Predictions of a model fitted to DFT (not simulated directly).

Q: What does ML-r2SCAN+rVV10 give for amorphous Ti-doped In₂O₃ (23 cation % Ti) (remark: a learned potential made the glass)?
A: The formation energy per atom is -2.18 eV/atom.

Q: What does ML-DFT-r2SCAN give for tungsten-hafnium-titanium metallic glass (63 at.% W, 19 at.% Hf and 18 at.% Ti) (remark: a learned potential made the glass)?
A: The formation energy per atom is 0.27 eV/atom.